| Formula | Theory | Remark | Hole barrier from the first layer into the second [eV] |
|---|---|---|---|
| Sr0.5Ca0.5SnO3/PbZr0.75Sn0.25O3 interface grown on BaSnO3(001) | an ML model of a dielectric-dependent hybrid + SOC | this method failed a lab check | -1.3 |
| BaHf0.5Ge0.5O3/Ba0.5Pb0.5TiO3 interface grown on PbHfO3(001) | an ML model of a dielectric-dependent hybrid + SOC | this method failed a lab check | -1.0 |
| β-Al0.25In0.5Ga1.25O3/β-Al1.25In0.5Ga0.25O3 on β-Al0.75Ga1.25O3(001) | an ML model of a dielectric-dependent hybrid + SOC | this method failed a lab check | 0.3 |
| PbSnO3/PbZr0.75Ti0.25O3 on GdScO3(001) | an ML model of a dielectric-dependent hybrid + SOC | this method failed a lab check | -0.4 |